Estimates, from a fitted model

# ML-estimated resistivity ρ [μΩ cm]; ML-estimated mean atomic volume [Å³ per atom]; ML-estimated coefficient of thermal conductivity [W/(m K)]; ML-estimated linear thermal expansion coefficient [10⁻⁶/K]
Ge3LaMo is 120, 19.5, 4.7, 12.0
CaZr3N4 is 25.6, 12.5, 40, 8.4
Lu0.1Yb4.9Bi3 is 134, 32, 1.2, 16.6
Pt2Tl is 87, 17.6, 10, 10.8
CCo2P2Tm [I4/mmm, #139] is 87, 12.6, 13, 9.2
Ge6Ir8Mn2W3 is 247, 14.8, 4.4, 9.0
Sn4TmY5 [R3m, #160] is 90, 28, 3.4, 12.4
Ir1.08Mg0.2Cd0.8 [P213, #198] is 19.4, 16.4, 41, 10.2
MgGe is 57, 20, 15, 18.3
CeGa5Ir2PtY2 is 87, 18.9, 9, 11.2
As2CaNiSr is 57, 23, 14, 17.6
InCoMn [P42/mmc] is 128, 15.1, 10, 17.1
EuNiGe is 122, 21, 9, 14.7
NdTi2Co2N is 83, 14.7, 5.1, 9.3
BaMg9Ni2 is 26.5, 22, 29, 19.6
EuBe2Ni2 is 40.0, 14.6, 25, 13.5